compound  space group  method  mean interband ε2 from 800 to 2500 nm
LaDy2Fe3Ge7  Cm  ML-r2SCAN  32.7
Sr2Co3SnGe4  R3c  ML-r2SCAN  29.4
ZrP2  Cmcm  ML-r2SCAN  15.8
Mo5Cu4Zn  P4/mmm  ML-r2SCAN  49.1
CsKMg2Ni2  Fmmm  ML-r2SCAN  21.8
Cr3GeSc3S8  R-3m  ML-r2SCAN  5.3
Y2Zr3Zn2Pd4Rh6  P6/mmm  ML-r2SCAN  36.3
Y2Pt4AlSn3  P-4m2  ML-r2SCAN  27.9
SrAu2NGe  P4/nmm  ML-r2SCAN  17.1
U2TcAg6Sn3Rh3  Cmmm  ML-r2SCAN  39.9
Hf3Ti3C3Se2S  P-6m2  ML-r2SCAN  35.5
V4Zn2CrIr3Ru2  C2/m  ML-r2SCAN  47.2